# Learned estimates of DFT results for known or invented materials

In$_{4}$Rb$_{2}$Se$_{7}$ in P6$_{3}$ by ML-r2SCAN+rVV10 → mean electron mass 0.230 m_e
double perovskite WZnCa$_{2}$O$_{6}$ by ML-DFT-r2SCAN → mean electron mass 2.42 m_e
gallium tantalate in P$\bar{1}$ by ML-DFT-r2SCAN → mean electron mass 1.93 m_e
C3H16N2O8P2 in Ima2 by ML-r2SCAN+rVV10 → mean electron mass 1.00 m_e
CaZnH$_{2}$Cl$_{2}$ in P4mm by ML-DFT-r2SCAN → mean electron mass 0.51 m_e
Ba3Hf2Fe10Se8S9 in P1 by ML-r2SCAN+rVV10 → mean electron mass 8.9 m_e
PrRbSiSe$_{4}$ in P2$_{1}$ by ML-r2SCAN+rVV10 → mean electron mass 1.11 m_e
FeCoLaZnO$_{6}$ in Pc by ML-r2SCAN+U → mean electron mass 1.87 m_e
C$_{14}$H$_{12}$CdN$_{6}$O$_{2}$Te$_{2}$ in P2$_{1}$/c by ML-r2SCAN+rVV10 → mean electron mass 4.5 m_e
Ga$_{11}$YSi$_{6}$N$_{20}$ in P2$_{1}$/c, carriers: electrons by ML-HSE06 with spin-orbit coupling where it matters, over all directions → mean electron mass 0.34 m_e
Fe2CrTaO6 in P21/m, No. 11 by ML-r2SCAN+U → mean electron mass 4.0 m_e
Zn$_{4}$MgO$_{5}$ in P$\bar{4}$2$_{1}$m, carriers: electrons by ML-HSE06 with spin-orbit coupling where it matters, over all directions → mean electron mass 0.275 m_e
N10H14O4Pd in P21/c by ML-r2SCAN+rVV10 → mean electron mass 9.6 m_e
Cr$_{3}$GeS$_{7}$ in P1 by ML-r2SCAN+rVV10 → mean electron mass 2.30 m_e
Nb$_{2}$RuO$_{6}$ in P2$_{1}$2$_{1}$2 by ML-DFT-r2SCAN → mean electron mass 2.63 m_e
Na3CrF6 in Immm by ML-r2SCAN+U+rVV10 → mean electron mass 7.0 m_e
SrLiClBr$_{2}$ in P2$_{1}$/m by ML-r2SCAN+rVV10 → mean electron mass 0.47 m_e
Be$_{6}$ZnMgO$_{8}$ in I$\bar{4}$m2 by ML-HSE06 with spin-orbit coupling where it matters, over all directions → mean electron mass 0.50 m_e
ZrZnCs$_{2}$Se$_{4}$ in Fddd by ML-r2SCAN+rVV10 → mean electron mass 1.68 m_e
WY$_{3}$F$_{6}$ in C2/m by ML-r2SCAN+U → mean electron mass 1.57 m_e
Sc$_{2}$ZnF$_{8}$ in C2/m by ML-DFT-r2SCAN → mean electron mass 4.0 m_e
AgNaSb$_{2}$F$_{12}$ in P$\bar{1}$ by ML-DFT-r2SCAN → mean electron mass 0.72 m_e
NpCaAg$_{2}$O$_{4}$ in P2/m by ML-DFT-r2SCAN → mean electron mass 2.73 m_e
GdK$_{3}$As$_{2}$S$_{8}$ in C2/c by ML-r2SCAN+rVV10 → mean electron mass 1.06 m_e